Rough figures, taken from calculations and perturbed at random

Compound  Space group  Case  Functional  Remark  Result
4H-SiC  P63mc  one B atom in place of a host Si atom and As at a site normally held by Si on neighbouring sites  approximate HSE06  -  binding energy when E_F lies at the valence band's top 0.49 eV
Si  -  Sb on the Si site paired with a Si vacancy, q = +1, diamond-cubic  approximate r2SCAN  -  kinetic barrier to long-range diffusion (in all three dimensions) 0.89 eV
wurtzite GaN  P63mc  vacancy on the Ga sublattice paired with In on the Ga sublattice at nearest-neighbour distance  approximate HSE06  In_Ga–v_Ga can rearrange into a lower defect  transition level above valence band (-2/-3) 2.84 eV
germanium  -  arsenic at a germanium site paired with a C_Ge substitution  approximate HSE06  -  defect-pair binding energy for As_Ge(+1) + C_Ge(0) → As_Ge–C_Ge(+1) -0.07 eV
monoclinic ZrO2  -  -3 state of N in interstitial configuration  approximate r2SCAN  The r2SCAN search in 96 sites also met a path whose top is at only about 1.2 eV  energy barrier for diffusion (excluding formation) (within the (1 0 0) plane) 2.49 eV
bixbyite In2O3  Ia-3  1NN complex of the Ga-on-In substitution with substitutional Ge on the In site  approximate HSE06  -  binding energy (positive if they attract) (Fermi level at the conduction band's bottom) 0.16 eV
wurtzite AlN  -  Sc on the Al sublattice directly beside an extra N atom between lattice sites  approximate HSE06  -  -1/-3 thermodynamic level (from VBM) 5.12 eV
monoclinic HfO2  -  O atom at an interstitial site beside Si substituting for Hf  approximate HSE06  -  binding energy of the +1 complex 1.06 eV
rhombohedral LaAlO3  -  Si-on-Al substitution and Hf occupying one Al site on neighbouring sites  approximate HSE06  -  binding energy at E_F = the valence band's top 0.05 eV
Hf0.5Zr0.5O2 in hafnia's polar orthorhombic form, with Hf and Zr in alternate (001) planes  -  1NN complex of the F-on-O substitution with a single Ta atom replacing Hf  approximate HSE06  F_O–Ta_Hf(-6) may not be converged; some electrons of F_O–Ta_Hf(-6) may be the host's own; Ta_Hf(-5) may not be converged  fixed-charge binding energy (q = -6) 0.69 eV
α-Al2O3  -  Zn on the Al sublattice directly beside the H interstitial  approximate HSE06  -  pair binding energy at total charge -2 0 eV
cubic GaAs  -  B in place of one Ga atom next to a Te_As substitution  approximate HSE06  -  binding energy (Fermi level at mid-gap) -0.06 eV
α-quartz SiO2  -  complex of P replacing a Si atom and P in place of one Si atom  approximate HSE06  the host may rearrange around P_Si–P_Si(0)  binding energy for P_Si(-1) + P_Si(+1) → P_Si–P_Si(0) 2.51 eV
2H-WSe2  -  vacant tungsten site beside molybdenum in place of one tungsten atom  approximate HSE06  -  binding energy of the pair in charge state -3 -0.18 eV
β-Ga2O3  -  F on O's site next to Si on Ga's site  approximate HSE06  -  binding energy (positive if they attract) (between neutral defects) -0.52 eV
La2O3  P-3m1  migration of interstitial Ar, hexagonal, charge 0  approximate HSE06  -  migration energy (within the (0 0 1) plane) 0.65 eV